crystal	functional	grain boundary segregation free energy [eV]
Ir solute in Al at 750 K	ML-DFT (r2SCAN)	-0.6
Pd in Ir at 600 K	ML-DFT (r2SCAN)	-0.3
Ir in Ti at 700 K	ML-DFT (r2SCAN)	-0.5
Ba solute in Pt at 800 K	ML-DFT (r2SCAN)	-1.9
Li solute in Ti at 850 K	ML-DFT (r2SCAN)	-0.2
Si solute in Pd at 550 K	ML-DFT (r2SCAN)	-0.9
Li solute in Pd at 600 K	ML-DFT (r2SCAN)	0.0
H solute in Al at 750 K	ML-DFT (r2SCAN)	-0.2
Ba solute in Mo at 800 K	ML-DFT (r2SCAN)	-2.5
Au solute in Al at 400 K	ML-DFT (r2SCAN)	-0.5
Ge in Cu at 550 K	ML-DFT (r2SCAN)	-0.4
Te solute in Ir at 900 K	ML-DFT (r2SCAN)	-1.3
Rh solute in Cu at 500 K	ML-DFT (r2SCAN)	-0.1
I solute in Ag at 700 K	ML-DFT (r2SCAN)	-0.6
Pd solute in Co at 750 K	ML-DFT (r2SCAN)	-0.3
F solute in Rh at 600 K	ML-DFT (r2SCAN)	-1.4